Neural-network predictions for possibly hypothetical materials:

With ML-DFT-r2SCAN, we obtain for Ba2Bi [I4/mmm] a bulk resistivity at room temperature of 140 μΩ·cm. With ML-DFT-r2SCAN, we obtain for ErH2 on top of CdZnTe2(001) an energy per unit interface area of -0.21 J m⁻². Calculations on the dilute limit of Hf doping in body-centered cubic Ti with ML-DFT-r2SCAN yield a solution energy relative to the elemental solute of 0.30 eV. With ML-DFT-r2SCAN, we obtain for Bi4LiPt2 [R-3m, No. 166] a formation energy per atom of -0.32 eV per atom. Calculations on Os(0001) on SiC(110) (zinc blende structure) with ML-r2SCAN+rVV10 (remark: this method failed a lab check) yield a reversible work per unit area to separate the interface into two free surfaces of 4.00 J m⁻². Calculations on Ag3BFe2 [P-6m2, No. 187] with ML-DFT-r2SCAN yield a formation energy per atom of 0.16 eV per atom. Calculations on In2O6Rb3Tl [C2/m, No. 12] with ML-DFT-r2SCAN yield a static relative permittivity of 12.0. Calculations on As2FeMg2O8 [P-1, No. 2] with ML-r2SCAN+U yield a bulk elastic modulus of 96 GPa. Calculations on Li4S4Zr [C2/m, No. 12] with ML-DFT-HSE06 yield a predicted VBM–CBM gap of 2.13 eV. With ML-r2SCAN+rVV10, we obtain for Zn2CdTe2Se [Cmc21] a shear elastic modulus of 21.1 GPa. Calculations on La2InRhO6 [P21/m] with ML-DFT-r2SCAN yield a bulk elastic modulus of 170 GPa. With ML-DFT-r2SCAN, we obtain for the (10-10) Ge3O11Pb3Sr2 surface [P-6, No. 174] a γ_surf of 0.64 J m⁻². With ML-DFT-r2SCAN, we obtain for an amorphous SiO2/HfO2 gate stack with 50% B–50% Ho oxide dipole layer (remark: a learned potential made the glass; this method failed a lab check; the HfO2 is largely crystalline) a Vt shift of -0.237 V. Calculations on La_Ca in Ca3OSn [Pm-3m, No. 221] with ML-r2SCAN with HSE06 band edges (remark: further charges may be stable) yield a donor level (+1/0) above Ev of 0.29 eV. With ML-DFT-r2SCAN, we obtain for an amorphous SiO2/HfO2 gate stack with 75% Ra–25% W oxide dipole layer (remark: a learned potential made the glass; this method failed a lab check; the HfO2 is largely crystalline) a Vt shift of -1.007 V. Calculations on C4KN3 [P-1, No. 2] with ML-DFT-r2SCAN yield an effective mass of holes of 14.9 mₑ. Calculations on CaIn3P4 [C2/m, No. 12] with ML-r2SCAN+rVV10 yield a shear elastic modulus of 30.1 GPa. With ML-r2SCAN+rVV10, we obtain for the (110) BeCs2SiTe4 surface [C2/c, No. 15] a γ_surf of 0.23 J m⁻². Calculations on MoB on top of ZnTe(110) with ML-DFT-r2SCAN yield an energy per unit interface area of 1.93 J m⁻². With ML-r2SCAN+rVV10, we obtain for cubic MgPd(110) covered by orthorhombic SiS2(100) (remark: this method failed a lab check) a work per unit area to separate the interface into two free surfaces of 0.49 J m⁻². Calculations on Bi2ClO4Yb [P4/mmm, No. 123] with ML-DFT-HSE06 yield a predicted VBM–CBM gap of 3.23 eV. Calculations on the (111) surface of Na7Zn7GaHg4S15 [Pmm2] with ML-r2SCAN+rVV10 yield an ionisation energy of 4.98 eV. With ML-DFT-r2SCAN, we obtain for Pd5Sb6 [Immm, No. 71] a plasma frequency ωp of 4.42 eV. Calculations on La2CrIn3Sb3O [P21/c] with ML-r2SCAN+rVV10 yield a formation energy per atom of -1.04 eV per atom. Calculations on the PdTe2/single-layer ZrSe3 contact with ML-r2SCAN+rVV10 with HSE06 band edges (remark: this method failed a lab check) yield an n-type barrier height of 0.41 eV. With ML-DFT-r2SCAN, we obtain for V_Al^{0} in AlCuS4Te2 [I-42m, No. 121] (Al-rich) a formation energy of 3.79 eV. Calculations on P_S in GeS2 [Ibam, No. 72] with an ML model of the study of a defect (r2SCAN+rVV10, against HSE06's band edges) (remark: further charges may be stable) yield a defect formation energy at mid-gap under the most favorable growth conditions of 1.44 eV. With ML-DFT-r2SCAN, we obtain for Al2Ca3Sb4 [Pnnm, No. 58] a bulk elastic modulus of 42.0 GPa. Calculations on Bi6IrO12 [P-1] with ML-DFT-r2SCAN yield a formation energy per atom of -1.16 eV per atom. With ML-DFT-r2SCAN, we obtain for the (310) surface of Ti5C4H [C2/m] a r2SCAN-calculated adsorption energy E_ads for CO of -2.36 eV. Calculations on rhombohedral LiPb(11-20) on top of orthorhombic BeO2H2(001), fit 3 with ML-r2SCAN+rVV10 with HSE06 band edges (remark: this method failed a lab check) yield an n-type barrier height of 1.85 eV. Calculations on As_Se in Ga6Na6Se23V2 [Pnn2, No. 34] (in the growth that favours it most) with ML-r2SCAN+rVV10 with HSE06 band edges (remark: further charges may be stable) yield a defect formation energy E^f for a mid-gap Fermi level of 1.02 eV.